# Values estimated by a neural network for known or invented materials (not first-principles results)

[ML-r²SCAN] Pt₂PaYO₈ (space group I4̄): predicted bandgap energy = 1.7 eV
[ML-r²SCAN] WScGe₂ (space group Cmmm): G-modulus = 75 GPa
[an ML model of the study of adsorption in HSE06 (starting from r²SCAN's structures)] CuCoGa₆(001) (space group P4/nmm): HSE06 adsorption energy of CO = -0.5 eV
[an ML model of a learned potential] amorphous Ge62Se23S15: dens. = 4.4 g/cm^3
[ML-r²SCAN+rVV10] AlLiSi₂As₄(201) (space group P4̄2c), from the bulk band edges: valence band maximum below the vacuum level = 5.1 eV
[ML-r²SCAN] MnB₂AsAtO₅ (space group F222): mh* = 1.9 m₀
[ML-r²SCAN+rVV10] HfCdBaTe₄ (space group Ama2): bulk modulus B0 = 23 GPa
[an ML model of a learned potential] amorphous Ge₀.₇₂Ta₀.₂₈O₁.₆₁N₀.₃₅: dens. = 4.7 g/cm^3
[ML-r²SCAN] AgTh₂LaAs₄(102) (space group I4̄2d): valence band maximum below the vacuum level = 4.3 eV
[ML-r²SCAN] Os₃Ir deposited on amorphous SiO₂ (remark: a learned potential made the glass; this method failed a lab check): eWF = 4.6 eV
[ML-r²SCAN] amorphous La48Sr42As10 oxide (remark: a learned potential made the glass): predicted gap with tail states = 3.3 eV
[ML-r²SCAN+rVV10] HfSnS3 (space group Pnma): mh* = 0.8 m₀
[ML-r²SCAN] AcSbOSe₂ (space group Aem2), neutral vacancy on the Se sublattice, Se-rich conditions: E_form = 1.7 eV
[ML-r²SCAN with HSE06 band edges] C16H14CdO7 (space group P-1), H vacancy, in the growth that favours it most (remark: further charges may be stable): E_form (EF at midgap) = 1.5 eV
[ML-r²SCAN] La₅As₂O₁₀Cl (space group C2/m): predicted bandgap energy = 3.6 eV
[ML-r²SCAN] Ga₃AgTh (space group I4mm): formation energy from the elements = -0.4 eV per atom